Predictions of a model fitted to DFT for real and hypothetical materials (not calculations)

## triclinic CoH₂₇C₂₁N₉O₃ (No. 2)
ML-r²SCAN+rVV10 results
shear modulus: 6.6 GPa

## rhombohedral AsNaS₂ (No. 148)
ML-r2SCAN meta-GGA results
hole mass: 2.95 m_e

## tetragonal Cd₂OS (No. 122), temperature: 300
ML-r2SCAN meta-GGA results
mean lattice thermal conductivity with one isotope of each element at 300 K by the Boltzmann equation in r2SCAN: 5.8 W/(m K)

## rhombohedral Ag₃SSe₃V (No. 160), temperature: 300
ML-r2SCAN meta-GGA results
mean lattice thermal conductivity with one isotope of each element at 300 K by the Boltzmann equation in r2SCAN: 1.10 W/(m K)

## cubic C(100) covered by orthorhombic Hf₃AlN(001), coincidence cell 3
ML-r²SCAN+rVV10 with HSE06 band edges results
remark: this method failed a lab check
electron barrier: 4.15 eV

## Fr6SnGeF14 (Pmc21)
ML-r2SCAN meta-GGA results
hole mass: 14.8 m_e

## monoclinic MoO₆Y₂ (No. 13), neutral V_{O}, at the O-rich extreme
ML-r2SCAN meta-GGA results
formation energy: 4.32 eV

## Sr14Mg3Nb7Bi2N7O27 (Cmcm)
ML-r2SCAN meta-GGA results
shear modulus: 74 GPa